These calculated values have been blurred a little, so none is exact.

In this work, the work of separation for the Zn(0001)–TiSi2(111) (C49 structure) interface at the approximate r²SCAN+rVV10 level is 1.47 J/m².
At the approximate dielectric-dependent hybrid + SOC level, the electron barrier from the first layer into the second for the β-Ga2O3/β-AlGaO3 heterojunction grown on β-AlIn0.25Ga0.75O3(−201) is 1.19 eV.
Method: approximate HSE06 + SOC; property: electron barrier from the first layer into the second; structure: the Ga0.0625Al0.9375P/GaP heterojunction grown on GaP(001); value: 0.53 eV.
Entry for magnesium substituted for aluminum or gallium at the interface between AlAs and the GaAs(001) substrate (incorporated dose: 0.78x10^14 at/cm2): approximate r2SCAN segregation energy (from the interior of AlAs) = about -0.13 eV.
We report the approximate r2SCAN binding energy (positive if they attract) (F_O(+1) + v_Ga(-3) → F_O–v_Ga(-2)) for a vacancy–F defect pair (VGa–FO) in beta-gallia (C2/m, no. 12) (remark: v_Ga can rearrange into a lower defect) as about 1.85 eV.
Estimated electron barrier from the first layer into the second for the Al0.5Ga0.5As0.875Sb0.125/Sn0.0625Ge0.9375 heterojunction grown on Ge(110) (remark: this method failed a lab check: barrier for electrons) (approximate HSE06 + SOC): about 0.0 eV.
We consider F-43m BAs(110) on P213 OsSi(110), for which the approximate r²SCAN+rVV10 with HSE06 band edges valence offset (film less substrate) is -0.91 eV.
For cubic PrN(100) contacted by monoclinic TaAs2(20-1) (remark: this method failed a lab check: a barrier's change between two metals on one substrate; 4f levels left out), the hole barrier expected from approximate r²SCAN+rVV10 with HSE06 band edges is about -0.33 eV.
With exchange and correlation described by approximate HSE06, the top of the highest hop in which the guest moves for Ta migration by the vacancy mechanism in ZrO2 (P21/c, monoclinic, on Zr's site, paired with a vacancy of Zr, charge -3) is about 2.39 eV.
Approximate r²SCAN+rVV10 with HSE06 band edges | the cubic HfO2(110)/rhombohedral RhF3(10-14) heterojunction | conduction offset (film less substrate) | about 2.4 eV
The short answer is that the approximate HSE06 binding energy (positive if they attract) (between neutral defects) for a H–N defect pair (H_i–N_Se) in 2H-tungsten(IV) selenide is about 3.1 eV.
Applied to N in place of As or P at the interface of In0.5Ga0.5P on GaAs(001) (1.56×10¹⁴ per cm²), approximate r2SCAN gives the energy relative to the main interface site (in place of As, in the interior of GaAs) as about 0.26 eV.
In the approximate r2SCAN description of a vacancy–Al defect pair (VO–AlY) in C-type yttrium(III) oxide, the binding energy (positive if they attract) (Al_Y(0) + v_O(+2) → Al_Y–v_O(+2)) is 1.02 eV.
At the approximate HSE06 + SOC level, the electron barrier from the first layer into the second for the Al0.6875In0.3125N/Ga0.75Al0.25N heterojunction grown on ZnO(0001) is about 0.3 eV.
The approximate r2SCAN value of the binding energy (positive if they attract) (Lu_Hf(-1) + W_Hf(-1) → Lu_Hf–W_Hf(-2)) for a W–Lu defect pair (WHf–LuHf) in baddeleyite-type hafnium dioxide is about -0.4 eV.
Here the transition level above valence band (+2/+1) for a C atom occupying a Ga lattice site (CGa) in wurtzite gallium(III) nitride (P63mc, no. 186) is given by approximate r2SCAN as -0.62 eV.
According to approximate r²SCAN (VASP, unrelaxed, k points: 4, spin orbit: False), the segregation energy from the bulk for the Sn dopant occupying Si site 2 in plane 1 of an amorphous Hf0.50Si0.50 contact to Si (3 Hf and 3 Si nearest neighbors, sample 3) equals about 0.5 eV.
Approximate HSE06 + SOC puts the shift of the electron barrier for substitutional Sb on Si site 1 (1 Ge and 3 Si neighbours) in plane 4 of the a-Ti0.50(Si,Ge)0.50/Si0.5Ge0.5 contact (wide sample 6) at -0.41 eV.
